Machine-learning estimates for materials that may not exist (not first-principles results)

Compound; Symmetry; Case; Theory; Formation enthalpy [eV]
MgMnPd6; P4/mmm; neutral Pd vacancy, Pd-rich; ML-r2SCAN; 1.3